# Learned estimates of DFT results for real and hypothetical materials (not first-principles results)

NaMn34Zn23CuGe5 [Amm2, no. 38] / ML-r2SCAN / bulk elastic modulus 83 GPa
Rb8SrCdCl12 [I4/mmm, no. 139] / ML-r²SCAN+U+rVV10 / bulk elastic modulus 20 GPa
Co3Mn5O8 [P-4, no. 81] / ML-r²SCAN+U / bulk elastic modulus 128 GPa
VSb3As3W3O24 [P1, no. 1] / ML-r²SCAN+U / bulk elastic modulus 54 GPa
Ta2Pt3Si3 [P21/c, no. 14] / ML-r2SCAN / bulk elastic modulus 221 GPa
Mg2P2O7 [C2/m] / ML-r²SCAN+rVV10 / bulk elastic modulus 133 GPa
Sc2NbC2 [R-3m, no. 166] / ML-r2SCAN / bulk elastic modulus 126 GPa
Ni4Cu3V [I4/mmm, no. 139] / ML-r2SCAN / bulk elastic modulus 202 GPa
cobalt metagermanate (CoGeO3) [Pm-3m, no. 221] / ML-r2SCAN / bulk elastic modulus 219 GPa
Ca2Ag2Si [C2/c, no. 15] / ML-r2SCAN / bulk elastic modulus 55 GPa
B2SnSi2O8 [C2/c, no. 15] / ML-r2SCAN / bulk elastic modulus 81 GPa
La4YN5 [I4/m, no. 87] / ML-r2SCAN / bulk elastic modulus 131 GPa
Ca2Mg2Cr3Ga8Ir4 [Cm] / ML-r2SCAN / bulk elastic modulus 98 GPa
Fe3CuCd4Zn4 [Amm2, no. 38] / ML-r²SCAN+rVV10 / bulk elastic modulus 101 GPa
Cu2Ni3Pd3 [Pmmn, no. 59] / ML-r2SCAN / bulk elastic modulus 184 GPa
ordered HgSe0.5S0.5 [P21/m, no. 11] / ML-r²SCAN+rVV10 / bulk elastic modulus 35 GPa
BaBe(PO4)Cl [P21/c] / ML-r2SCAN / bulk elastic modulus 63 GPa
Si8Sb44Pt21Au7 [P1, no. 1] / ML-r2SCAN / bulk elastic modulus 106 GPa
C8H8N2Cl2 [P-1, no. 2] / ML-r²SCAN+rVV10 / bulk elastic modulus 13 GPa
KNdP2Te6 [C2/m, no. 12] / ML-r2SCAN / bulk elastic modulus 15 GPa
SrSc2(SeO3)4 [P-1, no. 2] / ML-r²SCAN+rVV10 / bulk elastic modulus 47 GPa
In4Ni27Ag9 [I-42m] / ML-r2SCAN / bulk elastic modulus 152 GPa
Mg2AlSbO6 [R-3] / ML-r2SCAN / bulk elastic modulus 185 GPa
Ge2Te2Se3 [P212121] / ML-r²SCAN+rVV10 / bulk elastic modulus 16 GPa